Machine-learning estimates, not calculations

Q: What does ML-r²SCAN+rVV10 give for a zinc-blende AlSb(110)/cubic RbCaF$_3$(100) stack?
A: The work of interfacial separation is 0.57 J/m2.